The following values are all machine-learning estimates of the named functional's results, rather than calculations or measurements. Some random noise has been added.

For the pair binding strength (energy by which the neutral pair lies below its separate neutral constituents) for an added boron atom on top of the layer and niobium occupying one Mo site in adjacent positions in the single-layer MoS2 lattice, the surrogate HSE06 value is about 2.3 eV.
For an interface holding 12.1 atoms of aluminum per square nanometre between CuZn(110) and rock salt-structured TaN(001) (remark: this method has passed no lab check, and failed one on pairs that react), the surrogate r2SCAN+rVV10 work of separation is 2.4 J m-2.
For reference, the surrogate r2SCAN+rVV10 interfacial work of separation for the Ni(111)-on-Ta-terminated tungsten carbide-structured TaN(0001) interface carrying 3.0 atoms/nm² of aluminum (remark: this method has passed no lab check, and failed one on pairs that react) is 5.1 J m-2.
Note that the surrogate r2SCAN dopant segregation energy for nitrogen on the Ge sublattice at the buried interface of W (bcc)-covered Ge(100) (remark: an idealized interface) is -3.3 eV.
Based on surrogate HSE06, the E_b for neutral pair from neutral constituents (positive = bound) for a C substitutional on O neighboring a Ti interstitial (C_{O}–Ti_{i}) in wurtzite zinc monoxide is estimated at 4.21 eV.
Modelling the Co_i defect held at a dopant-vacancy complex of composition SbV in diamond-cubic germanium (Fd-3m, #227) (remark: all defects neutral) with surrogate HSE06, one finds that the stepwise interstitial binding energy is about 3.38 eV.
With surrogate HSE06, the binding energy E_b (neutral defects, > 0 is attractive) for Li on the Ge site adjacent to Sn on the Si site in zincblende Si0.5Ge0.5 (chemically ordered alloy) is 0.8 eV.
For the Rh(001)/Ti2N(111) interface after the addition of 8.6e14 nitrogen atoms per square centimetre (remark: not checked against measurements), the work of separation (relaxed, with the impurity staying on whichever surface gives the lower energy) expected from surrogate r2SCAN is 2.0 J m-2.
The pairwise binding energy obtained with surrogate HSE06 for single-layer MoSe2 with an added oxygen atom on top of the layer sitting right next to hydrogen substituting for Se (remark: all defects neutral) is 3.3 eV.
For Au(001) bonded to VB(111) with hydrogen at an areal density of 13.3 nm^-2 in between (remark: this method has passed no lab check, and failed one on pairs that react), surrogate r2SCAN+rVV10 gives the relaxed film-substrate work of separation as 1.5 J m-2.
Result for the Pb(001)/NiSi(011) stack with 7.1 atoms of hydrogen per square nanometre between the layers (remark: this method has passed no lab check, and failed one on pairs that react), surrogate r2SCAN+rVV10 level, relaxed work of separation (cost per unit area of detaching the film, with the impurity on the more favourable face): 0.85 J m-2.
The value we adopt for the surrogate r2SCAN relaxed interfacial work of separation of Au(111)/Ni2Si(210) with an amount of chlorine equivalent to 1/4 ML between film and substrate (remark: not checked against measurements) is about 1.07 J m-2.
In this work, the interfacial work of separation for the interface between Bi(0001) and Sc-terminated ScB2(0001) containing magnesium at 2.00 monolayer coverage (remark: not checked against measurements) at the surrogate r2SCAN level is 0.7 J m-2.
